Estimated by a model fitted to DFT

- Zn(0001) on YAlO3(010) (orthorhombic perovskite structure): ML-estimated r²SCAN+rVV10 (remark: this method failed a lab check: a work of adhesion's change between two substrates) work of separation (WoS) 1.34 J m⁻²
- P63/mmc V2GaC(0001) on P4/mmm FePt(001): ML-estimated r²SCAN+rVV10 work of interfacial separation 5.58 J m⁻²
- Y₂BiO₂(101)/BaAgP(0001) junction: ML-estimated r²SCAN+rVV10 (remark: this method failed a lab check: work of separation) work of interfacial separation 0.56 J m⁻²
- P3121 IrGe4(0001) on Pm-3m SrHg(111): ML-estimated r²SCAN+rVV10 work of interfacial separation 2.01 J m⁻²